# Learned estimates of DFT results for known or invented materials (not first-principles results)

Formula  Theory  Remark  Result
amorphous As48Mg32Al20 oxide  ML-r2SCAN  a learned potential made the glass  predicted E_gap (incl. tail states) 3.52 eV
amorphous Te-As-Si (29 at.% As and 8 at.% Si, balance Te)  ML-r2SCAN+rVV10  a learned potential made the glass  gravimetric density 5.18 g/cm3